Estimated by a model fitted to DFT

1. α-quartz SiO2, Ca substituting for Si and Zn occupying one Si site side by side: estimated HSE06 binding energy for Ca_Si(+1) + Zn_Si(+1) → Ca_Si–Zn_Si(+2) 2.2 eV
2. cubic BAs (F-43m), Li_i interstitial beside Nb in place of one B atom: estimated HSE06 binding energy (positive if they attract) (Nb_B(0) + Li_i(+1) + e⁻ → Nb_B–Li_i(0)) 0.55 eV